Surrogate-model predictions

hexagonal Hf(0001) with a cubic HfRu(110) overlayer | estimated r2SCAN+rVV10 | separation work 4.2 J/m^2